amorphous (Y2O3)0.562(Al2O3)0.343(HfO2)0.095 | ML-r2SCAN+rVV10 (remark: a learned potential made the glass) | tensile modulus 121 GPa
amorphous Ge7Te72S21 (at.%) | ML-r2SCAN+rVV10 (remark: a learned potential made the glass) | tensile modulus 18.6 GPa
amorphous In17Ge21Sb18Te44 (at.%) | ML-r2SCAN+rVV10 (remark: a learned potential made the glass) | tensile modulus 28.9 GPa
amorphous Si92N8 (ρ = 1.993 g/cm³) | ML-r2SCAN+rVV10 (remark: a learned potential made the glass) | tensile modulus 95 GPa
amorphous As83Sr8Ti9 oxide | ML-r2SCAN+rVV10 (remark: a learned potential made the glass) | tensile modulus 48.1 GPa
amorphous Pt40W30Ir30 | ML-r²SCAN (remark: a learned potential made the glass; the modulus is about 15% above a fully relaxed glass's) | tensile modulus 179 GPa
amorphous Co71Zr15Sc14 (at.%) | ML-r²SCAN (remark: a learned potential made the glass; the modulus is about 15% above a fully relaxed glass's) | tensile modulus 114 GPa
amorphous Fe73Zr10B17 (at.%) | ML-r²SCAN (remark: a learned potential made the glass; the modulus is about 15% above a fully relaxed glass's) | tensile modulus 150 GPa
amorphous (B2O3)0.517(SiO2)0.333(K2O)0.15 | ML-r2SCAN+rVV10 (remark: a learned potential made the glass) | tensile modulus 30.0 GPa
amorphous Si0.76Hf0.24O0.72N0.85 | ML-r2SCAN+rVV10 (remark: a learned potential made the glass) | tensile modulus 156 GPa
amorphous Se45Ga41Zn14 oxide | ML-r2SCAN+rVV10 (remark: a learned potential made the glass) | tensile modulus 54 GPa
amorphous (Nb2O5)0.538(ZrO2)0.231(MgO)0.169(SiO2)0.062 | ML-r2SCAN+rVV10 (remark: a learned potential made the glass) | tensile modulus 81 GPa
amorphous Ge21Si8Te25Se46 (at.%) | ML-r2SCAN+rVV10 (remark: a learned potential made the glass) | tensile modulus 16.1 GPa
amorphous Ca0.68Si0.32O0.99N0.22 | ML-r2SCAN+rVV10 (remark: a learned potential made the glass) | tensile modulus 84 GPa
amorphous Ge40Si9As26Te25 (at.%) | ML-r2SCAN+rVV10 (remark: a learned potential made the glass) | tensile modulus 39.8 GPa
amorphous Al0.74Sc0.19Zr0.07O1.02N0.34 | ML-r2SCAN+rVV10 (remark: a learned potential made the glass) | tensile modulus 162 GPa
amorphous S87N13 at 2.456 g/cm³ | ML-r2SCAN+rVV10 (remark: a learned potential made the glass) | tensile modulus 27.8 GPa
amorphous Ta49Ge40Zr6Te5 oxide | ML-r2SCAN+rVV10 (remark: a learned potential made the glass) | tensile modulus 76 GPa
amorphous Ti69Ba31 oxide | ML-r2SCAN+rVV10 (remark: a learned potential made the glass) | tensile modulus 78 GPa
amorphous (Al2O3)0.492(SiO2)0.438(Y2O3)0.07 | ML-r2SCAN+rVV10 (remark: a learned potential made the glass) | tensile modulus 117 GPa
amorphous Zr0.58Mg0.42O1.46N0.08 | ML-r2SCAN+rVV10 (remark: a learned potential made the glass) | tensile modulus 136 GPa
amorphous (TiO2)0.815(B2O3)0.06(ZrO2)0.098(Al2O3)0.027 | ML-r2SCAN+rVV10 (remark: a learned potential made the glass) | tensile modulus 120 GPa
amorphous (HfO2)0.844(ZrO2)0.115(B2O3)0.042 | ML-r2SCAN+rVV10 (remark: a learned potential made the glass) | tensile modulus 145 GPa
amorphous (In2O3)0.639(HfO2)0.361 | ML-r2SCAN+rVV10 (remark: a learned potential made the glass) | tensile modulus 114 GPa